Predictions of a model fitted to DFT for known or invented materials:

ML-DFT (r2SCAN) gives BiCsO$_{2}$ (C2/c, monoclinic) a G of 11 GPa.